Predictions of a model fitted to DFT for possibly hypothetical materials.

## AgScGeSe3 (R3m), (11-20)-oriented surface, from the bulk band edges
ML-HSE06 results
CBM depth below vacuum: 3.92 eV

## lanthanum copper oxyselenide (P4/nmm), (100)-oriented surface, from the bulk band edges
ML-r²SCAN results
CBM depth below vacuum: 1.82 eV

## Ce3NiAlTe7 (P63), (10-10) surface, from the bulk band edges
ML-r²SCAN results
CBM depth below vacuum: 4.38 eV

## AgSc(SO4)2 (C2/m), (10-1)-oriented surface, from the bulk band edges
ML-HSE06 results
CBM depth below vacuum: 3.12 eV

## tysonite lanthanum fluoride (P-3c1), (10-10)-oriented surface, from the bulk band edges
ML-r²SCAN results
CBM depth below vacuum: 0.66 eV

## barium orthogermanate (Pna21), (110)-oriented surface, from the bulk band edges
ML-r²SCAN results
CBM depth below vacuum: 0.54 eV

## Cu5Sn2MoO10 (C2/c), (001) surface, from the bulk band edges
ML-r2SCAN+U results
CBM depth below vacuum: 4.75 eV

## Ga3AsTe3 (Pmn21), (010)-oriented surface, from the bulk band edges
ML-HSE06 results
CBM depth below vacuum: 4.17 eV

## Ce3InS6 (P21212), (011)-oriented surface, from the bulk band edges
ML-HSE06 results
CBM depth below vacuum: 4.06 eV

## TlCoCrF6 (Cm), (110) surface, from the bulk band edges
ML-r2SCAN+U+rVV10 results
CBM depth below vacuum: 3.13 eV

## Na8SiO6 (P63cm), (10-10)-oriented surface, from the bulk band edges
ML-r²SCAN results
CBM depth below vacuum: 0.74 eV

## CaSi2 (Pnma), (010) surface, from the bulk band edges
ML-HSE06 results
CBM depth below vacuum: 3.33 eV